Learned estimates of DFT results (not simulated directly):

KSr2VO5 (I4/mcm)
functional: ML-HSE06
optical dielectric constant: 3.31

SeS2 (C2)
functional: ML-r2SCAN and r2SCAN+rVV10
optical dielectric constant: 6.17

(NOF2)(BF4) (C2)
functional: ML-r2SCAN
r2SCAN electronic dielectric constant: 1.96

KAg(NO3)2 (R3m)
functional: ML-r2SCANh
optical dielectric constant: 2.48